Surrogate-model predictions

| compound | space group | case | functional | migration barrier [eV] |
|---|---|---|---|---|
| tetragonal ZrO2 | P42/nmc, No. 137 | vacancy-assisted diffusion of substitutional Al on Zr sites, q=-5 | ML-HSE | 2.69 |
| rutile GeO2 | P42/mnm, No. 136 | B_i diffusion, q=+3 | surrogate r²SCAN | 0.9 |
| CaF2 | Fm-3m | As migration by the interstitial mechanism, fluorite-type, charge +1 | surrogate r²SCAN | 1.14 |
| 3C-SiC | F-43m, No. 216 | Mo_i diffusion, q=+2 | estimated r²SCAN | 2.41 |